CaZn6Zr2 (P6/mmm), neutral zirconium vacancy, Zr-rich
functional: ML-r²SCAN
formation energy E_f: 2.70 eV

junction between β-In0.5Al0.5GaO3 and β-Al0.5In0.25Ga1.25O3, pseudomorphic on β-Al1.25In0.5Ga0.25O3(−201)
functional: an ML model of a dielectric-dependent hybrid+SOC
remark: this method failed a lab check
ΔE_c (β-Al0.5In0.25Ga1.25O3 relative to β-Al0.5In0.5GaO3): 0.13 eV

Ac4Mo3Si (P21/m), (0 1 0) face
functional: ML-RPBE
DFT-RPBE adsorption energy E_ads of O: -2.46 eV

As2MgZn2 (Cccm)
functional: ML-r2SCAN+rVV10
electron effective mass: 0.219 mₑ

CoF12P2 (P-1)
functional: ML-r2SCAN+U
hole effective mass m_h*: 43 mₑ

SbRhIrGe2 (I-4m2)
functional: ML-r²SCAN
compression modulus: 140 GPa

AlHf3Sc2 (Cmmm)
functional: ML-r²SCAN
predicted VBM–CBM gap: 0.00 eV

Au2GaZn2 (Pmmn), gold vacancy (V_Au) diffusion, path: the easiest
functional: ML-r2SCAN on a learned potential's paths
migration energy: 0.89 eV

Y0.38Ti0.27Hf0.21Si0.14O1.81 glass
functional: ML-r2SCAN+rVV10
remark: a learned potential made the glass
E_form: -3.59 eV atom⁻¹

C3SiTa4V2 (F-43m)
functional: an ML model of the bands' velocities (r2SCAN, with PBEsol's spin-orbit correction)
ħω_p (r²SCAN): 2.58 eV

CaCu3La2O7 (Pbam)
functional: ML-r2SCAN+U
shear modulus: 63 GPa

TiW(110) [Fd-3m] [bcc (110)]/OsAl2(001) [I4/mmm] interface
functional: ML-r2SCAN+rVV10 with HSE06 band edges
remark: this method failed a lab check
Φ_Bn: 0.39 eV